# Output of a DFT surrogate for known or invented materials

When Pd(001) in contact with Y2Si2O7(110) is calculated with ML-r2SCAN+rVV10 with HSE06 band edges, the electron barrier is 3.06 eV.
When Ag2As3LuMg2O12 [I4_1/acd] is calculated with ML-r²SCAN, the shear modulus is 53 GPa.